Estimates for ideal, clean interfaces

ML-estimated r2SCAN+rVV10 run on HfMo2 (110) covered by Nb3Te (110) finished: work of separation = 6.37 J/m²
ML-estimated r2SCAN+rVV10 run on Pb (111) covered by TbZn (110) finished: work of separation = 1.54 J/m²
ML-estimated r2SCAN+rVV10 run on film of NiAl (110) on diamond-type C (111) (remark: this method failed its lab check) finished: work of separation = 1.17 J/m²
ML-estimated r2SCAN+rVV10 run on Bi2O2Se (103) covered by NbC (100) (remark: this method failed a lab check: work of separation) finished: work of separation = 1.1 J/m²
ML-estimated r2SCAN+rVV10 run on SnS2 (0001) covered by CeO2 (111) finished: work of separation = 0.5 J/m²
ML-estimated r2SCAN+rVV10 run on I4/mcm Pt3Ge(112) on Pm-3m TbMg(110) finished: work of separation = 3.99 J/m²
ML-estimated r2SCAN+rVV10 run on C2/m Ni3Sn4(100) on P-6m2 TaN(10-11) finished: work of separation = 3.77 J/m²
ML-estimated r2SCAN+rVV10 run on LaZn5 (10-10) covered by Nb3S4 (10-10) finished: work of separation = 1.63 J/m²
ML-estimated r2SCAN+rVV10 run on Fd-3m YRh2(100) on Ibam Na3AgO2(001) (remark: this method failed a lab check: work of separation) finished: work of separation = 2.13 J/m²
ML-estimated r2SCAN+rVV10 run on Fm-3m TaC(100) on Pm-3m VTc(110) finished: work of separation = 3.73 J/m²
ML-estimated r2SCAN+rVV10 run on film of Os (0001) on Zr-terminated SrZrO3 (010) (remark: this method failed a lab check: a work of adhesion's change between two substrates) finished: work of separation = 1.67 J/m²
ML-estimated r2SCAN+rVV10 run on CuAlS2 (101) covered by Ba3Nb2O8 (01-12) finished: work of separation = 1.23 J/m²